{"formula": "amorphous Zr0.7Sr0.3O1.7 on Si", "xc": "ML-r2SCAN with hybrid band edges", "remark": "a learned potential made the glass; this method failed a lab check", "electron barrier height [eV]": 1.44}